Task: estimate the ML-r²SCAN+U and HSE06 result for monoclinic Ba2LaWO6 (C2/m).
Answer: electronic polarizability 20 Å³ per formula unit

Q: What does ML-DFT-HSE06 give for tetragonal KLiSe (P4/nmm)?
A: The electronic polarizability is 8 Å³ per formula unit.

Q: What does ML-r²SCAN and r²SCAN+rVV10 give for triclinic C4H12BiNaO12Sr (P1)?
A: The electronic polarizability is 25 Å³ per formula unit.

Task: estimate the ML-DFT-r2SCAN result for triclinic Y3LaO7 (P-1).
Answer: electronic polarizability 19 Å³ per formula unit

Task: estimate the ML-DFT-HSE06 result for orthorhombic PtSc2TeO8 (Cmmm).
Answer: electronic polarizability 19 Å³ per formula unit

Task: estimate the ML-DFT-HSE06 result for monoclinic Li2HfTe3 (C2/c).
Answer: electronic polarizability 27 Å³ per formula unit

Task: estimate the ML-r²SCAN and r²SCAN+rVV10 result for Si2TeSe6 (P-3m1).
Answer: electronic polarizability 39 Å³ per formula unit

Task: estimate the ML-DFT-r2SCAN result for monoclinic Ca4BeZn3Te6P2 (C2).
Answer: electronic polarizability 64 Å³ per formula unit

Task: estimate the ML-DFT-HSE06 result for orthorhombic SrY2S4 (Pnma).
Answer: electronic polarizability 24 Å³ per formula unit

Task: estimate the ML-DFT-HSE06 result for orthorhombic Ca3Cu6Sb2As4O24 (Pma2).
Answer: electronic polarizability 43 Å³ per formula unit

Q: What does ML-r²SCAN+U and HSE06 give for monoclinic AuMn(PO4)2 (C2/m)?
A: The electronic polarizability is 18 Å³ per formula unit.

Task: estimate the ML-DFT-r2SCAN result for hexagonal La3(TeSe6)(BSe3) (P63).
Answer: electronic polarizability 66 Å³ per formula unit